La2YScTe6 (P21/c) / ML-r²SCAN / mean acoustic wave velocity: 2.13 km/s